Surrogate-model predictions

Ti2GaN(0001) grown on Na2S(111) by estimated r²SCAN+rVV10 (remark: this method failed a lab check: work of separation) -> W_sep 0.7 J/m²
La2O2Se(0001) grown on SrMg2N2(10-11) by estimated r²SCAN+rVV10 -> W_sep 0.7 J/m²
TaN(10-10) [P-6m2] grown on BaNiO3(10-10) by estimated r²SCAN+rVV10 (remark: this method failed a lab check: work of separation) -> W_sep 0.5 J/m²
CuAu(001) grown on NdSe2(100) by estimated r²SCAN+rVV10 (remark: this method failed a lab check: work of separation) -> W_sep 1.7 J/m²
HoRh(110) grown on Ta(110) by estimated r²SCAN+rVV10 -> W_sep 4 J/m²
Sn(100) grown on Cu3TaSe4(110) by estimated r²SCAN+rVV10 (remark: this method failed a lab check: work of separation) -> W_sep 0.7 J/m²
CuAl2(110) grown on Nb4N5(100) by estimated r²SCAN+rVV10 -> W_sep 2.2 J/m²
BaAg5(0001) grown on Bi(0001) by estimated r²SCAN+rVV10 -> W_sep 0.9 J/m²
Ru(0001) grown on Ag2BaSnSe4(001) by estimated r²SCAN+rVV10 (remark: this method failed a lab check: work of separation) -> W_sep 2.1 J/m²
Sr-terminated orthorhombic perovskite-structured SrZrO3(010)–Ir(111) interface by estimated r²SCAN+rVV10 (remark: this method failed a lab check: a work of adhesion's change between two substrates) -> W_sep 1.1 J/m²
Ag(111) grown on B(11-20) by estimated r²SCAN+rVV10 (remark: this method failed a lab check: work of separation) -> W_sep 2 J/m²
Im-3m W(100) on P21/c LaTaO4(100) by estimated r²SCAN+rVV10 (remark: this method failed a lab check: work of separation) -> W_sep 1.5 J/m²